Estimates for ideal, clean interfaces

Q: What does ML-estimated r2SCAN+rVV10 give for fcc Th (100) on top of chalcopyrite ZnSnSb2 (110) (remark: this method failed a lab check: work of separation)?
A: The work of separation is 1.87 J/m2.

Q: What does ML-estimated r2SCAN+rVV10 give for bcc Ta (110) on top of cubic Bi4Si3O12 (110) (remark: this method failed a lab check: work of separation)?
A: The work of separation is 2.88 J/m2.

Q: What does ML-estimated r2SCAN+rVV10 give for B27-TiB (101) on top of α-Pt2Si (112)?
A: The work of separation is 4.21 J/m2.

Q: What does ML-estimated r2SCAN+rVV10 give for Ccce AuSn4(010) on Fm-3m ZrN(100)?
A: The work of separation is 1.47 J/m2.

Task: estimate the ML-estimated r2SCAN+rVV10 result for Ru (0001) in contact with LaInO3 (010) (remark: this method failed a lab check: a work of adhesion's change between two substrates).
Answer: work of separation 2.35 J/m2

Task: estimate the ML-estimated r2SCAN+rVV10 result for rhombohedral KSmS2 (10-14) on top of cubic CsF (100).
Answer: work of separation 0.59 J/m2

Task: estimate the ML-estimated r2SCAN+rVV10 result for hexagonal WC (10-10) on top of zinc-blende BeTe (110) (remark: this method failed a lab check: work of separation).
Answer: work of separation 1.14 J/m2

Q: What does ML-estimated r2SCAN+rVV10 give for Pnma Cr3C2(001) on Ama2 Sr2SnS4(100) (remark: this method failed a lab check: work of separation)?
A: The work of separation is 1.88 J/m2.